Estimated by a model fitted to DFT

Sc(0001)–polar orthorhombic hafnia-structured ZrO2(110) interface / ML-r2SCAN+rVV10 (remark: this method failed a lab check: a work of adhesion's change between two substrates) / work of separation 2.38 J/m²
P4mm PbTiO3(100)/Fm-3m PbSe(110) interface / ML-r2SCAN+rVV10 / work of separation 0.65 J/m²
Pd(111)–CdF2(110) interface / ML-r2SCAN+rVV10 (remark: this method failed a lab check: a work of adhesion's change between two substrates) / work of separation 1.1 J/m²
Fm-3m Cu(110)/Cmcm CaAg(001) interface / ML-r2SCAN+rVV10 / work of separation 2.26 J/m²